Properties predicted by machine learning (not calculations).

With ML-r2SCAN, we obtain for Rb₂NaBiF₆ (space group Fm3̄m, No. 225) (remark: without LO-TO splitting) a top zone-centre optical mode of 465 1/cm.

Calculations on Ba₂PdCeO₆ (space group R3̄, No. 148) with ML-r2SCAN (remark: without LO-TO splitting) yield a top zone-centre optical mode of 706 1/cm.